Estimates from a network trained on simulations for materials that may not exist (not calculations).

[ML-r2SCAN with HSE06 band edges] NaErO2 (space group C2/c, No. 15), Mg_Na defect (remark: further charges may be stable; 4f levels left out): (1+/0) level relative to the valence band maximum = 5.56 eV
[ML-DFT (r2SCAN)] amorphous ZrO2 covered by Pt3Tc, with 2 interfacial O atoms per nm² (remark: a learned potential made the glass): unrelaxed W_sep = 2.45 J m-2
[ML-DFT (r2SCAN)] Li3AlO3 (space group C2221): mean linear CTE at 300 K = 14.7 ppm/°C
[ML-DFT (r2SCAN)] Mg2SiAl (space group F-43m), neutral Si vacancy, Si-rich: formation energy = 0.34 eV
[ML-DFT (r2SCAN)] Nb11ReB12 (space group Pm, No. 6): shear modulus G = 207 GPa
[ML-r2SCAN+rVV10 with HSE06 band edges] tetragonal CdSnAs2(110) covered by fcc Al(110) (remark: this method failed a lab check): electron Schottky barrier = -0.32 eV
[ML-DFT (r2SCAN)] VMoRuPt (space group Pmmm, No. 47): bulk resistivity at room temperature = 14.0 μΩ-cm
[ML-r2SCAN+rVV10] LaMoSbO6 (space group P-1), (10-4) surface: surface energy γ = 0.65 J m-2
[ML-r2SCAN+rVV10 with HSE06 band edges] tetragonal AlGaAs2(100) [zincblende (110)] covered by delafossite PtCoO2(0001) (remark: this method failed a lab check): electron Schottky barrier = 0.90 eV
[an ML model of a dielectric-dependent hybrid + SOC] interface of PbGeO3 with PbHfxTi1−xO3 (x = 0.5), strained to AgNbO3 (001) (remark: this method failed a lab check): valence band step from PbHf0.5Ti0.5O3 to PbGeO3 = -0.27 eV
[ML-DFT (r2SCAN)] Ca3In(AcO3)3 (space group R-3), Ca and In on each other's sites, charge: 0: total energy change on exchanging the positions of two nearby atoms = 0.68 eV
[ML-r2SCAN+rVV10] glassy Ge24.3Hf8Zr1O66.7 (remark: a learned potential made the glass): gravimetric density = 5.08 g cm⁻³